Approximate values from a learned model for real and hypothetical materials (not calculations):

ML-r2SCAN+rVV10 with HSE06 band edges run on BaIn2Se4 in Cccm, Se interstitial, in the growth that favours it most (remark: further charges may be stable) finished: formation energy with Fermi level in mid gap = 0.83 eV
ML-r2SCAN+rVV10 with HSE06 band edges run on CdTe in F-43m, Cu on Te's site, in the growth that favours it most (remark: further charges may be stable) finished: formation energy with Fermi level in mid gap = 2.07 eV
ML-r2SCAN with HSE06 band edges run on BaZnSnSe4 in Pnnm, K substituting for Ba, in the growth that favours it most (remark: further charges may be stable) finished: formation energy with Fermi level in mid gap = 0.12 eV
ML-r2SCAN+rVV10 with HSE06 band edges run on WMoSe4 in P-6m2, interstitial H, in the growth that favours it most (remark: further charges may be stable) finished: formation energy with Fermi level in mid gap = 1.58 eV